Calculated results with some random noise added

Calculations on Al on Hf's site next to interstitial Cu in monoclinic HfO2 (space group P21/c) with approximate HSE06 hybrid DFT (remark: the host may rearrange around Al_Hf(+1)) yield a binding energy (positive if they attract) (Fermi level at the host's own trapped hole's level) of 0.52 eV.
Calculations on a C self-interstitial adjacent to a Ge-for-Si substitution in 4H-silicon carbide with approximate HSE06 hybrid DFT yield a binding energy (positive if they attract) (Ge_Si(0) + C_i(+2) → Ge_Si–C_i(+2)) of -0.01 eV.